Values estimated by a neural network for materials that may not exist (not first-principles results):

BaRaCa2Sb2O (space group P2/m) | ML-r²SCAN+rVV10 shifted to the HSE06 gap | onset of direct absorption at 10 per μm: 2.3 eV